{"formula": "P6222 NbSi2(10-10) on P213 CoSi(111)", "xc": "ML-r²SCAN+rVV10", "shortest distance across [Å]": 2.22}
{"formula": "cubic Ge(110)/P-AuBr(001) interface", "xc": "ML-r²SCAN+rVV10", "shortest distance across [Å]": 3.29}